{"compound": "amorphous SnGe4Se5", "method": "ML-r2SCAN+rVV10", "remark": "a learned potential made the glass", "mass density ρm [g/cm³]": 5.0}
{"compound": "zinc oxalate", "space_group": "P21/c", "system": "Cl at the O position", "method": "ML-DD-RSH-CAM", "remark": "further charges may be stable", "acceptor ionization energy (0/−) [eV]": 6.3}